Estimated by a model fitted to DFT

| Formula | Method | Remark | Work of separation [J/m²] |
|---|---|---|---|
| Ru(0001) [P6_3/mmc]/Ba2ZnN2(110) [I4/mmm] junction | ML-estimated r²SCAN+rVV10 | this method failed a lab check: work of separation | 2.2 |
| ZrH2(112) [I4/mmm]/LiCoO2(0001) [R-3m] junction | ML-estimated r²SCAN+rVV10 | this method failed a lab check: work of separation | 2.28 |
| Pm-3m FeNi3(111) on R-3 NiTiO3(0001) | ML-estimated r²SCAN+rVV10 | this method failed a lab check: work of separation | 0.96 |
| GeTe(100) [Fm-3m]/Sr2Ge(001) [Pnma] junction | ML-estimated r²SCAN+rVV10 | - | 1.16 |
| PdAs2(100) [Pa-3]/LaRh(010) [Cmcm] junction | ML-estimated r²SCAN+rVV10 | - | 2.05 |
| CoSi2(111) [Fm-3m]/GaP(111)A [F-43m] junction | ML-estimated r²SCAN+rVV10 | this method failed a lab check: work of separation | 1.64 |
| ZrIr3(110) [Pm-3m]/Sr2TiO4(001) [I4/mmm] junction | ML-estimated r²SCAN+rVV10 | this method failed a lab check: work of separation | 1.92 |
| MnPd(001) [P4/mmm]/PtP2(100) [Pa-3] junction | ML-estimated r²SCAN+rVV10 | this method failed a lab check: work of separation | 3.13 |
| SnO2(100) [P4_2/mnm]/Li2AgSb(110) [F-43m] junction | ML-estimated r²SCAN+rVV10 | - | 1.47 |
| Ni2Si(101) [Pnma]/VN(100) [Fm-3m] junction | ML-estimated r²SCAN+rVV10 | - | 2.13 |
| F-43m ZnS(100) on I-42d ZnGeP2(100) | ML-estimated r²SCAN+rVV10 | - | 2.35 |
| CuAu(101) [P4/mmm]/ZrSi2(010) [Cmcm] junction | ML-estimated r²SCAN+rVV10 | - | 2.92 |
| TaO2(110) [P4_2/mnm]/Na(100) [Im-3m] junction | ML-estimated r²SCAN+rVV10 | - | 0.91 |
| YB2(10-10) [P6/mmm]/LaGa2(0001) [P6/mmm] junction | ML-estimated r²SCAN+rVV10 | - | 3.88 |
| Sr2Sn(001) [Pnma]/ZnGeAs2(110) [I-42d] junction | ML-estimated r²SCAN+rVV10 | - | 1.26 |
| ScNi2(110) [Fd-3m]/PtSn(10-10) [P6_3/mmc] junction | ML-estimated r²SCAN+rVV10 | - | 2.95 |
| Cr(100) [Im-3m]/Ba3TiS5(001) [I4/mcm] junction | ML-estimated r²SCAN+rVV10 | this method failed a lab check: work of separation | 0.89 |
| NiSb(10-11) [P6_3/mmc]/CdSnAs2(100) [I-42d] junction | ML-estimated r²SCAN+rVV10 | this method failed a lab check: work of separation | 1.36 |
| V3S(100) [I-42m]/YGe(010) [Cmcm] junction | ML-estimated r²SCAN+rVV10 | - | 2.66 |
| Hf5Al3N(10-10) [P6_3/mcm]/ZrMo2O8(001) [C2/c] junction | ML-estimated r²SCAN+rVV10 | this method failed a lab check: work of separation | 2.68 |
| Co2Si(001) [Pnma]/HfO2(210) [Pca2_1] junction | ML-estimated r²SCAN+rVV10 | this method failed a lab check: work of separation | 1.48 |
| Ir2P(100) [Fm-3m]/Cu3Au(110) [Pm-3m] junction | ML-estimated r²SCAN+rVV10 | - | 3.7 |
| Al(111) on Sn-ended Ti2SnC(0001) (211 MAX structure) | ML-estimated r²SCAN+rVV10 | this method has passed no lab check, and failed one on pairs that react | 1.72 |
| TiRu(100) [Pm-3m]/Cs2P3(001) [Fmmm] junction | ML-estimated r²SCAN+rVV10 | this method failed a lab check: work of separation | 0.64 |
| Fm-3m YB12(111) on P6322 BaAl2O4(10-10) | ML-estimated r²SCAN+rVV10 | this method failed a lab check: work of separation | 1.82 |
| MgB7(001) [Imma]/Ba5Nb4O15(0001) [P-3m1] junction | ML-estimated r²SCAN+rVV10 | - | 1.25 |
| TiAlN2(001) [P4/mmm] [rock salt (100)]/AgLaOS(102) [P4/nmm] junction | ML-estimated r²SCAN+rVV10 | this method failed a lab check: work of separation | 1.56 |
| Au(100) [Fm-3m]/Mg2Ge(110) [Fm-3m] junction | ML-estimated r²SCAN+rVV10 | this method failed a lab check: work of separation | 2.18 |
| W(111) [Pm-3n]/GeSb2Te4(0001) [R-3m] junction | ML-estimated r²SCAN+rVV10 | this method failed a lab check: work of separation | 3.1 |
| R-3c NaNO3(10-14) on R-3c InBO3(10-14) | ML-estimated r²SCAN+rVV10 | - | 0.81 |
| Hf(10-11) [P6_3/mmc]/SrCaGe(001) [Pnma] junction | ML-estimated r²SCAN+rVV10 | this method failed a lab check: work of separation | 1.71 |
| CuS2(110) [Pa-3]/SrZrO3(110) [Pm-3m] junction | ML-estimated r²SCAN+rVV10 | this method failed a lab check: work of separation | 1.33 |